Estimates from a network trained on simulations for materials that may not exist

Crystal	Symmetry	Theory	Result
MnFe<sub>2</sub>Co<sub>9</sub>	P4/mmm	ML-r²SCAN	spin polarization of the density of states at the Fermi level -61 %
NaLiTe<sub>4</sub>	C2/c	ML-r²SCAN	D<sub>calc</sub> 4.74 g/cm³
Sr<sub>8</sub>N<sub>4</sub>S	F-43m	ML-r2SCAN+rVV10 shifted to the HSE06 gap	Abbe number 7.0
NaLu(NH2)4	C2/c	ML-r2SCAN shifted to the HSE06 gap	589 nm absorption coefficient due to k-conserving transitions 0.0 per μm
Cs2Ni3S4	Fmmm	ML-r2SCAN+rVV10	phonon band center 199 cm^-1
RbAg<sub>2</sub>NbCl<sub>8</sub>	P-1	ML-r2SCAN+rVV10	estimated direct gap E<sub>g</sub>,dir with spin-orbit coupling included 0.49 eV
Ag<sub>6</sub>ZnAu	P-6m2	ML-r²SCAN	absorptive part of the interband relative permittivity at 3 eV 2.36
Ca<sub>4</sub>Te<sub>3</sub>S	R-3m	ML-r2SCAN+rVV10 shifted to the HSE06 gap	Abbe number 11.9